# Estimates from a network trained on simulations for possibly hypothetical materials (not first-principles results)

ML-DFT (r2SCAN) run on TaRuB2 [Pnma] finished: magnetic moment = 0.000 μB/atom